Estimates, from a fitted model

For each compound: ML-estimated bulk modulus [GPa]; ML-estimated formation enthalpy per atom [eV/atom]; ML-estimated melting point [K]; ML-estimated Debye temperature [K]; ML-estimated average volume per atom [Å³]
BaF₃ (R3̄c, rhombohedral): 54, -3.27, 1000, 250, 15.54
PtZrInC: 164, -0.69, 1800, 300, 16.12
FeSb₁.₉₇Bi₀.₀₃: 85, -0.06, 1100, 340, 20.5
BrF: 9.6, -0.58, 250, 140, 21.9
NaSr2Ni3O6: 106, -1.96, 1700, 400, 12.50
EuCd2Te6As6: 34.5, -0.37, 880, 180, 28.6
MnAgSeO₆: 76, -0.97, 840, 300, 12.27
AlMoF₄: 81, -2.91, 1100, 420, 12.56
Mo₂Si: 245, -0.37, 2400, 540, 14.34
SmMn₂Si₁.₇Ge₀.₃: 104, -0.61, 1700, 430, 16.73
AlCdH₆C₄N₉: 25.5, -0.14, 650, 320, 11.95
SrNi2: 83, -0.09, 1200, 250, 17.09
Fe(BrO₃)₃: 33.0, -0.25, 580, 270, 14.77
P4H4BrNO6: 18.3, -1.37, 480, 280, 13.39
Ba₀.₉₇Sr₀.₀₃Si₂: 32.5, -0.48, 1500, 300, 27.4
KGaSn₂O₆: 118, -2.05, 1800, 440, 13.63
N3Cl: 7.1, 0.56, 230, 180, 18.49
Rb2Mg(CO3)2: 49.8, -2.14, 1000, 360, 13.38
Zn3C: 106, 0.14, 1100, 340, 13.25
La₂Ir₂O₇: 179, -2.30, 1800, 390, 12.71
Rb₂Ca(CO₃)₂: 45.4, -2.23, 1200, 340, 14.79
Sr₂MgSi₃Ge₂O₁₃: 111, -2.94, 1600, 530, 12.07
Ti₃ZrO₈ (Pbcn, orthorhombic): 175, -3.40, 2000, 610, 10.73
NaCd₂As₂: 43.9, -0.34, 1100, 210, 23.7
Yb₆WO₁₂: 162, -3.50, 2400, 400, 12.84
RbAl₃Sb₂O₃F₁₀: 38.4, -3.09, 950, 340, 13.88
NaFe2Al9: 90, -0.19, 1200, 480, 16.08
RbYF4: 48.5, -3.99, 1200, 310, 16.74
Sr0.1Ca0.9O (Pnma): 111, -3.27, 2600, 590, 14.24
Cu₃Te₄: 44.9, -0.11, 810, 190, 23.5
Fe(BiO₂)₂: 55, -1.35, 1200, 240, 15.49
Ti₁.₁₀₈Cd₀.₀₂₄₄Fe₁.₁₉₇₆Sb: 119, -0.43, 1600, 360, 16.99